Values estimated by a neural network for known or invented materials (not first-principles results):

Task: estimate the ML-r2SCAN result for Mn₂V₄CrGa₅Mo₂ (P3̄m1).
Answer: ħω_p 2.2 eV

Q: What does ML-r2SCAN give for Ti₂Ir₉Bi (P4/mmm)?
A: The ħω_p is 4.1 eV.

Q: What does ML-r2SCAN give for Zr5Zn6Pd4 (Pmmm)?
A: The ħω_p is 3.2 eV.

Task: estimate the ML-r2SCAN result for TbSmAlZnAu₂ (P6₃mc).
Answer: ħω_p 3.6 eV

Task: estimate the ML-r2SCAN result for La₂GaAs (Cmcm).
Answer: ħω_p 2.1 eV

Task: estimate the ML-r2SCAN result for VIr₃ (C2/m).
Answer: ħω_p 5.1 eV

Q: What does ML-r2SCAN give for SmGeN (P6̄m2)?
A: The ħω_p is 4.6 eV.

Task: estimate the ML-r2SCAN result for Ti₇CuRe₄ (C2/m).
Answer: ħω_p 3.2 eV

Q: What does ML-r2SCAN give for WFe₂Ni₉ (P4/mmm)?
A: The ħω_p is 2.4 eV.

Task: estimate the ML-r²SCAN+rVV10 result for Zr2As2SeS (Cmcm).
Answer: ħω_p 2.4 eV

Q: What does ML-r2SCAN give for Ga₂Fe₂BH (P2/c)?
A: The ħω_p is 1.5 eV.

Q: What does ML-r²SCAN+rVV10 give for Ac₆AsP₂Se₃ (C2/m)?
A: The ħω_p is 3.7 eV.

Task: estimate the ML-r2SCAN result for PrAu₂In (Fm3̄m).
Answer: ħω_p 5.9 eV

Task: estimate the ML-r2SCAN result for CeRh2Au (Fm-3m).
Answer: ħω_p 3.7 eV

Task: estimate the ML-r2SCAN result for CeHf12Co5Si4B2 (P-62m).
Answer: ħω_p 2.0 eV

Task: estimate the ML-r2SCAN result for La₈RuAg₂N (Aea2).
Answer: ħω_p (r²SCAN) 1.9 eV

Q: What does ML-r2SCAN give for Tm2TaNbC4 (Fd-3m)?
A: The ħω_p is 2.9 eV.

Task: estimate the ML-r2SCAN result for Mo23C6 (Fm-3m).
Answer: ħω_p 2.7 eV

Q: What does ML-r2SCAN give for La2Ag4Au (P21/m)?
A: The ħω_p is 3.1 eV.

Task: estimate the ML-r2SCAN result for Ba₃PtSn₂ (Pnma).
Answer: ħω_p 1.5 eV

Task: estimate the ML-r²SCAN+rVV10 result for Ni₂SiTe₂ (P6₃/mmc).
Answer: ħω_p 4.0 eV

Q: What does ML-r2SCAN give for Bi₂SbSe₂S (P1̄)?
A: The ħω_p is 0.8 eV.

Task: estimate the ML-r2SCAN result for ordered Rb₂Ta₃Se₁.₅S₄.₅ (Fm3̄m).
Answer: ħω_p 1.3 eV

Task: estimate the ML-r2SCAN result for Sc₃Ni₄Sn₂ (C2/m).
Answer: ħω_p 3.2 eV